A fitted model's guesses for materials that may not exist (not calculations).

formula; space group; system; theory; result
Sr3PdGa3Ge2; P-62m; -; ML-DFT-r2SCAN; interband ε2 (1.5 eV) 30.3
orthorhombic SrYbLiSe3; Cmcm, No. 63; -; ML-DFT-r2SCAN; electron polaron mass 2.92 m_e
Bi3H2O3F; P63/mcm; at 300 K; ML-DFT-r2SCAN; lattice thermal conductivity in 100 nm grains 1.41 W/(m K)
Hf2CP; R-3m; -; ML-DFT-r2SCAN; width of hyperbolic range 0.504 eV
monoclinic Rb2CrLa3; C2/c, No. 15; -; ML-DFT-r2SCAN; magnetic moment 0.002 μB per atom
triclinic C16H8F6O6S2; P-1, No. 2; -; ML-r²SCAN + SOC; conduction spin splitting coefficient α 0.0000 eV Å
orthorhombic BaSr2Cd3Sb6; Pnnm, No. 58; -; ML-DFT-r2SCAN; Debye temperature 209 K
monoclinic C4H10N12O2; Cc, No. 9; -; ML-r²SCAN + SOC; valence spin splitting 0.02 meV
tetragonal ZrCuSiP; P4/nmm, No. 129; -; ML-DFT-r2SCAN; colour CIELAB (L*) 74.8
YNb3; Immm; -; ML-DFT-r2SCAN; permittivity at 633 nm (ε1) -5.3
monoclinic Th9Ti2Ga8Ni3Os3Ru; P2/m, No. 10; -; ML-DFT-r2SCAN; Young's modulus 131 GPa
Sr8Cr3RuO16; I422; -; ML-r²SCAN+U; hole mass (in the ab plane) 3.09 m_e
cubic GaTi2S4; Fd-3m, No. 227; -; ML-DFT-r2SCAN; interband ε2 (5 eV) 8.5
GaHg2I5; I4/mcm; -; ML-HSEsol; predicted least direct gap 2.47 eV
orthorhombic RbMnO4; Pnma, No. 62; -; ML-DFT-r2SCAN; electron density of states mass 9.0 m_e
SrAu2SiS4; I222; -; ML-r²SCAN+rVV10 and r²SCAN; largest harvesting figure 6.50 GPa